Estimates, from a fitted model

For each compound: ML-estimated band gap energy [electron volts]; ML-estimated melting point [K]
Cs2SnI4.3Cl1.7 = 1.61, 698
Bi0.65Sb1.35Se2.73S0.27 = 0.97, 871
MoO5Sr2 = 3.51, 1706
Li2SrGeO4 (lithium strontium germanate) = 5.73, 1730
Na1.8Rb0.2S = 2.86, 1259
Rb0.98K0.02CaBr3 = 6.42, 964
MgMo3Te4 = 0.59, 1347
In0.98Ga0.02P = 1.40, 1276
Cs2NaBiBr2.48I3.52 = 2.12, 826
Li9As0.4S3.6 = 3.28, 1433
Co0.25Rh0.75Sb2 = 0.37, 1273
La1.65Sc0.35O3 = 5.46, 2452
MgSe5Zn4 = 2.91, 1620
Ba1.724H2.447Br0.8Cl0.2 = 3.15, 1084
Rb0.06Cs0.94NbTe2O7 = 3.68, 1207
Ge2Na2O6Zn = 4.35, 1226
Ga3KO5 = 4.55, 1593
GeK5Sb3 = 0.90, 918
Cs2WBr5.7Cl0.3 = 1.38, 832
ZnAg0.25Li0.75PSe4 = 2.20, 904
AlBr6CaLi = 6.02, 691
InTe3Tl = 0.77, 766
RbSm0.2Er0.8O2 = 5.27, 2075
Ag2Ge0.99Sn0.01S3 = 1.98, 966
Rb1.25Cs0.75Hg2CuCl8 = 2.66, 642
BiS7Ta2Tl2 = 1.02, 1154
Pr3.8Ga0.2Se3N2 = 1.76, 1804
Na2MgGe2S6 = 2.98, 937
Cu3Sb0.38Zr0.62S4 = 1.28, 1205
Sr1.4Ba0.6CaB6O12 = 6.46, 1396
Cu6Si6S24H12 = 3.21, 775
Br8Sc3 = 3.90, 1045